# Predictions of a model fitted to DFT for possibly hypothetical materials

1. Y3ScO6 (Ia-3): ML-DFT (r2SCAN) ion-clamped dielectric constant (r²SCAN) 3.89
2. amorphous Ge42In33W14Sb11 oxide: ML-DFT (r2SCAN) (remark: a learned potential made the glass) static dielectric constant ε0 11.1
3. titanium nitride (001)–zircon-structured yttrium orthovanadate (100) interface: ML-r²SCAN+rVV10 (remark: this method failed a lab check) interfacial work of separation 0.93 J/m^2
4. Pnma MoO3(100) on P63/mmc InSe(0001): ML-r²SCAN+rVV10 with HSE06 band edges valence band lineup (MoO3 measured from InSe) -2.82 eV
5. La2AgInSe4 (Cmcm): ML-r²SCAN+rVV10 me* 0.83 m₀
6. 1L-HfS2/zinc(10-10) interface: ML-r²SCAN+rVV10 unrelaxed work of adhesion 0.43 J/m^2
7. Mg3V on amorphous SiO2: ML-DFT (r2SCAN) (remark: a learned potential made the glass; this method failed a lab check) effective gate work function φm,eff 3.38 eV
8. CaZn2Sb2 (P-3m1), Li-on-Ca substitution: ML-hybrid DFT (HSE06) (remark: further charges may be stable) acceptor level (0/−1) above Ev 0.01 eV